ML estimates for real and hypothetical materials (not first-principles results):

## MgLaCd2 [R3m, rhombohedral]
ML-r2SCAN+rVV10 results
electronic DOS at the Fermi energy: 0.476 per eV per atom

## Zn2RhPd3Bi4 [P-4m2, tetragonal]
ML-r2SCAN+rVV10 results
electronic DOS at the Fermi energy: 0.467 per eV per atom

## Mg6Pt2Ge [Immm, orthorhombic]
ML-r2SCAN results
electronic DOS at the Fermi energy: 0.353 per eV per atom

## Sr2Ga3Ag6Rh3 [Imma]
ML-r2SCAN results
electronic DOS at the Fermi energy: 0.357 per eV per atom

## Hf2MoRu5Co2 [P4/mbm, tetragonal]
ML-r2SCAN results
electronic DOS at the Fermi energy: 0.530 per eV per atom

## Fe3Ni4In2 [C2/m, monoclinic]
ML-r2SCAN results
electronic DOS at the Fermi energy: 0.592 per eV per atom

## SrCa2As4Pt2Rh2 [Cmmm, orthorhombic]
ML-r2SCAN results
electronic DOS at the Fermi energy: 0.414 per eV per atom

## NbWPt [P4/nmm, tetragonal]
ML-r2SCAN results
electronic DOS at the Fermi energy: 0.543 per eV per atom